# Properties predicted by machine learning for possibly hypothetical materials

ML-HSE06 hybrid DFT run on (11-1)-oriented Li5SnP3 surface in C2/c, from the bulk band edges finished: ionization potential = 4.09 eV
ML-r2SCAN meta-GGA run on (0001)-oriented Sc3ZrSn2C2 surface in P3m1 finished: surface energy σ = 1.64 J/m²